Compound  Space group  Functional  ε(0)
KTmS2  R-3m  ML-r2SCAN and r2SCAN+rVV10  11
YMoN₃  Cmcm  ML-r2SCAN  21
AlNbO₄  R32  ML-r2SCAN and r2SCAN+rVV10  7
AgBiO₂  C2  ML-r2SCAN  17
LaGaTe₂  R3̄m  ML-HSEsol  28
CsCaInS₃  Pnma  ML-r2SCAN and PBEsol+U  10
pyrochlore Dy₂Sn₂O₇  -  ML-r2SCAN and HSE06  18
NaLiSrS₂  P3m1  ML-r2SCAN+rVV10 and HSE06  9
La2MoTe4  I-42m  ML-r2SCAN and r2SCAN+rVV10  26
Sr₃H₃SO₂F₃  P321  ML-r2SCAN0  8
Y₈Sn₇SbP₃Se₂₁  P1̄  ML-r2SCANh  31
Mg₃Zn₅Te₈  Cc  ML-HSEsol  9
HfSn2O6  Cm  ML-r2SCAN  14
RbCdF₄·H₂O  C2/c  ML-r2SCAN+U and HSE06  6.5
Be₃₅ReO₃₆  Cm  ML-r2SCAN  8
LaSbS₃  Pna2₁  ML-r2SCAN and r2SCAN+rVV10  25
Ba2ZnS3  Pnma  ML-r2SCAN  12
Ti₂PtO₆  C2/m  ML-r2SCAN+U and HSE06  39
KMnF₃  Pm3̄m  ML-r2SCAN+U and HSE06  11
BaI2  P-3m1  ML-r2SCAN and r2SCAN+rVV10  6.3
Sr3Fe2O5Br2  I4/mmm  ML-r2SCAN+U and HSE06  18
MgZnAs2  Pca21  ML-r2SCAN  21
CsK₃Th₂Mn₃Sb₆  Cm  ML-r2SCAN+rVV10 and PBEsol+U  16
Ag₃Cu₃As₂S₈  Cmmm  ML-r2SCANh  11